Surrogate-model predictions

According to estimated HSE06, the In_Zr-Mg_Zr pair in monoclinic ZrO2 has a charge-conserving binding energy for In_Zr(-1) + Mg_Zr(+1) → In_Zr–Mg_Zr(0) of 0.82 eV.
At the surrogate HSE06 level, the Zr interstitial in the +2 charge state in La2O3 (hexagonal) shows a rate-limiting migration barrier of 1.44 eV.
At the ML-HSE06 level, Ge occupying one Zr site immediately neighbouring As on the Zr sublattice in HfZrO4 in Pc (an ordered alloy) (remark: shallow levels aren't counted) shows a (-1/-3) level measured from the valence band maximum of 4.28 eV.
According to ML-HSE06, Mn on Si's site next to a vacancy of Hf in hafnon (HfSiO4) has a binding energy when E_F lies at the valence band's top of -0.64 eV.
According to ML-HSE06, the Ti-on-Hf substitution adjacent to one Cr atom in an interstitial position in baddeleyite-type HfO2 (remark: shallow levels aren't counted) has a 0/-1 transition level relative to the CBM (downward) of 1.56 eV.
At the ML-HSE06 level, a complex of Ag on the Ge sublattice and the Ga-on-Ge substitution at nearest-neighbour separation in Ge-I shows a neutral complex dissociation energy of 0.55 eV.
At the ML-HSE06 level, the Mg_In-Sn_Ga pair in InGaZnO4 in P2/m (an ordered alloy) shows a binding energy for all-neutral constituents of 2.87 eV.
At the estimated HSE06 level, the Mg_B-Ni_i complex in cubic BN shows a binding energy for Mg_B(-1) + Ni_i(+1) → Mg_B–Ni_i(0) of 1.56 eV.
At the ML-estimated HSE06 level, a nearest-neighbor pair of a Se_P substitution and gallium in place of one indium atom in zinc-blende InP shows a binding energy (positive if they attract) (Ga_In(0) + Se_P(+1) → Ga_In–Se_P(+1)) of -0.01 eV.
At the ML-predicted HSE06 level, S migration by the vacancy mechanism in CdTe in F-43m (zinc-blende, on Te's site, paired with a vacancy of Te, charge +2) shows a kinetic barrier to long-range diffusion of 1.13 eV.
At the ML-estimated HSE06 level, a complex of substitutional Mg on the W sublattice and a Cl interstitial in 2H-WSe2 shows a neutral binding energy of 2.11 eV.
According to surrogate r2SCAN, the +2 state of Fe interstitial in SnO (tetragonal) has a rate-limiting migration barrier of 0.69 eV.
According to ML-estimated HSE06, Al substituting for Sn paired with substitutional Mg on the Sn sublattice in rutile SnO2 has a binding energy (positive if they attract) (Al_Sn(0) + Mg_Sn(+1) → Al_Sn–Mg_Sn(+1)) of 1.01 eV.
At the ML-predicted HSE06 level, N on Si's site next to Ti on Si's site in 4H-SiC shows a fixed-charge binding energy for N_Si(+1) + Ti_Si(0) → N_Si–Ti_Si(+1) of 0.32 eV.
At the ML-HSE06 level, B on interstitial sites, q = 0 in C in Fd-3m (diamond-cubic) shows a diffusion barrier of 1.47 eV.
According to estimated HSE06, a complex of indium replacing a gallium atom and tellurium on the oxygen site in β-Ga2O3 has a binding energy associated with In_Ga(0) + Te_O(+4) → In_Ga–Te_O(+4) of 0.01 eV.